Surrogate-model predictions

film of cubic In₂O₃(110) on tetragonal ZrO₂(100) by surrogate r2SCAN+rVV10 -> work of interfacial separation 2.76 J/m^2
Cmmm Ta5B6(010) on P4/mbm Nb3B2(100) by surrogate r2SCAN+rVV10 -> work of interfacial separation 6.86 J/m^2
film of monoclinic CuAl(11-2) on fcc Ni(111) by surrogate r2SCAN+rVV10 -> work of interfacial separation 3.76 J/m^2
film of cubic NiAl(110) on cubic Fe(110) by surrogate r2SCAN+rVV10 -> work of interfacial separation 4.39 J/m^2
film of antiperovskite Ti₃AlN(100) on hcp Tl(0001) by surrogate r2SCAN+rVV10 -> work of interfacial separation 1.62 J/m^2
film of tetragonal MgF₂(100) on trigonal SnS₂(0001) by surrogate r2SCAN+rVV10 -> work of interfacial separation 0.21 J/m^2
film of trigonal Sc₂C(0001) on tetragonal BaTiO₃(210) by surrogate r2SCAN+rVV10 (remark: this method failed a lab check: work of separation) -> work of interfacial separation 2.57 J/m^2
Os(0001) on a Mg-terminated aluminium diboride-structured MgB₂(0001) substrate by surrogate r2SCAN+rVV10 (remark: this method has passed no lab check, and failed one on pairs that react) -> work of separation (WoS) 3.61 J/m^2
Pm-3m CoGa(110) on Pm-3m TiIr3(110) by surrogate r2SCAN+rVV10 -> work of interfacial separation 4.72 J/m^2
C2/m TaSb2(20-1) on Cmcm ZrGe2(001) by surrogate r2SCAN+rVV10 -> work of interfacial separation 1.68 J/m^2
film of tetragonal HfH₂(112) on rutile RuO₂(110) by surrogate r2SCAN+rVV10 -> work of interfacial separation 3.93 J/m^2
film of fcc Au(111) on rhombohedral PtTe(0001) by surrogate r2SCAN+rVV10 -> work of interfacial separation 1.11 J/m^2